Machine-learning estimates (not calculations)

* Ba7YSc32As8Se16 (P2/m): ML-r²SCAN CIELAB lightness L* 62
* Rb4H2BrAt (P2/m): ML-r2SCAN+rVV10 valence-band density-of-states effective mass 10 m_0